Approximate values from a learned model for materials that may not exist (not calculations):

Task: estimate the ML-DFT (r2SCAN) result for a neutral S monovacancy in Ac3MnCuWS9 in P2_1 (S-rich).
Answer: E_form 2.47 eV

Q: What does ML-DFT (r2SCAN) give for a-ZrO2 covered by BiRu (remark: a learned potential made the glass; this method failed a lab check)?
A: The WF_eff is 4.34 eV.